## CsScO2 (space group Pbca, No. 61)
ML-DFT (r2SCAN) results
remark: without LO-TO splitting
maximum zone-center phonon frequency (no LO-TO splitting): 735 cm⁻¹

## RhWTaO6 (space group P42nm)
ML-DFT (r2SCAN) results
remark: without LO-TO splitting
maximum zone-center phonon frequency (no LO-TO splitting): 843 cm⁻¹

## BaP2 (space group P21/c)
ML-DFT (r2SCAN) results
remark: without LO-TO splitting
maximum zone-center phonon frequency (no LO-TO splitting): 417 cm⁻¹

## ScHfFe2 (space group Fm-3m, No. 225)
ML-DFT (r2SCAN) results
remark: without LO-TO splitting
maximum zone-center phonon frequency (no LO-TO splitting): 247 cm⁻¹

## FeS2 (iron disulfide) (space group I4_1/a, No. 88)
ML-DFT (r2SCAN) results
remark: without LO-TO splitting
maximum zone-center phonon frequency (no LO-TO splitting): 461 cm⁻¹

## La3CrN5 (space group I4/mcm, No. 140)
ML-DFT (r2SCAN) results
remark: without LO-TO splitting
maximum zone-center phonon frequency (no LO-TO splitting): 890 cm⁻¹

## CoCr(PO4)2 (space group P21/m)
ML-r²SCAN+U results
remark: without LO-TO splitting
maximum zone-center phonon frequency (no LO-TO splitting): 1183 cm⁻¹

## Mn4FeO8 (space group C2/m, No. 12)
ML-r²SCAN+U results
remark: without LO-TO splitting
maximum zone-center phonon frequency (no LO-TO splitting): 652 cm⁻¹

## NbTaO4 (space group C2)
ML-r²SCAN+U results
remark: without LO-TO splitting
maximum zone-center phonon frequency (no LO-TO splitting): 794 cm⁻¹

## Lu6Tl2TeSe3O21 (space group R-3)
ML-r²SCAN+rVV10 results
remark: without LO-TO splitting
maximum zone-center phonon frequency (no LO-TO splitting): 807 cm⁻¹

## Ge8Te7S (space group R3m)
ML-r²SCAN+rVV10 results
remark: without LO-TO splitting
maximum zone-center phonon frequency (no LO-TO splitting): 221 cm⁻¹

## Ba5OS4 (space group I4, No. 79)
ML-r²SCAN+rVV10 results
remark: without LO-TO splitting
maximum zone-center phonon frequency (no LO-TO splitting): 261 cm⁻¹

## RbKAuBi (space group P2_1/m, No. 11)
ML-r²SCAN+rVV10 results
remark: without LO-TO splitting
maximum zone-center phonon frequency (no LO-TO splitting): 157 cm⁻¹

## Mg2Si2As3P (space group C2)
ML-DFT (r2SCAN) results
remark: without LO-TO splitting
maximum zone-center phonon frequency (no LO-TO splitting): 440 cm⁻¹

## Tl2SeBr4Cl2 (space group I4/mmm)
ML-r²SCAN+rVV10 results
remark: without LO-TO splitting
maximum zone-center phonon frequency (no LO-TO splitting): 272 cm⁻¹

## Ge2(CN2)N2 (space group Aea2, No. 41)
ML-hybrid DFT (HSE06) results
remark: without LO-TO splitting
maximum zone-center phonon frequency (no LO-TO splitting): 2339 cm⁻¹

## Li4FeN2 (lithium nitridoferrate(II)) (space group P-1, No. 2)
ML-DFT (r2SCAN) results
remark: without LO-TO splitting
maximum zone-center phonon frequency (no LO-TO splitting): 819 cm⁻¹

## CoSiNi2P3 (space group Cmmm)
ML-DFT (r2SCAN) results
remark: without LO-TO splitting
maximum zone-center phonon frequency (no LO-TO splitting): 491 cm⁻¹

## Ag2(PF6)F2 (space group P-3m1, No. 164)
ML-r²SCAN+U results
remark: without LO-TO splitting
maximum zone-center phonon frequency (no LO-TO splitting): 833 cm⁻¹

## Li4Ni5O10 (space group P-1)
ML-r²SCAN+U results
remark: without LO-TO splitting
maximum zone-center phonon frequency (no LO-TO splitting): 658 cm⁻¹

## Sm2MgHfO6 (space group P21/c)
ML-hybrid DFT (HSE06) results
remark: without LO-TO splitting
maximum zone-center phonon frequency (no LO-TO splitting): 692 cm⁻¹

## CaTi2SnO6 (space group I4mm)
ML-DFT (r2SCAN) results
remark: without LO-TO splitting
maximum zone-center phonon frequency (no LO-TO splitting): 807 cm⁻¹

## Sr4Zr3HfO12 (space group P4/m, No. 83)
ML-r²SCAN+U results
remark: without LO-TO splitting
maximum zone-center phonon frequency (no LO-TO splitting): 820 cm⁻¹

## CuAlSnSe4 (space group I-4, No. 82)
ML-DFT (r2SCAN) results
remark: without LO-TO splitting
maximum zone-center phonon frequency (no LO-TO splitting): 354 cm⁻¹

## Ba2TeS (space group R3m, No. 160)
ML-r²SCAN+rVV10 results
remark: without LO-TO splitting
maximum zone-center phonon frequency (no LO-TO splitting): 183 cm⁻¹

## HfZr6Bi2O17 (space group P3m1, No. 156)
ML-r²SCANh results
remark: without LO-TO splitting
maximum zone-center phonon frequency (no LO-TO splitting): 774 cm⁻¹

## K2AcNpO6 (space group P2_1/c, No. 14)
ML-r²SCANh results
remark: without LO-TO splitting
maximum zone-center phonon frequency (no LO-TO splitting): 748 cm⁻¹

## ScMnNb4AgPt2S14 (space group I4/mmm, No. 139)
ML-DFT (r2SCAN) results
remark: without LO-TO splitting
maximum zone-center phonon frequency (no LO-TO splitting): 417 cm⁻¹

## AlInHgTe4 (space group I-42m, No. 121)
ML-HSE06+D3 results
remark: without LO-TO splitting
maximum zone-center phonon frequency (no LO-TO splitting): 330 cm⁻¹

## In4SnO7 (space group Pmn2_1, No. 31)
ML-DFT (r2SCAN) results
remark: without LO-TO splitting
maximum zone-center phonon frequency (no LO-TO splitting): 680 cm⁻¹

## BaSiV2O8 (space group C2/m, No. 12)
ML-DFT (r2SCAN) results
remark: without LO-TO splitting
maximum zone-center phonon frequency (no LO-TO splitting): 1023 cm⁻¹

## Gd(CN2)F (space group P2_1/m, No. 11)
ML-DFT (r2SCAN) results
remark: without LO-TO splitting
maximum zone-center phonon frequency (no LO-TO splitting): 2208 cm⁻¹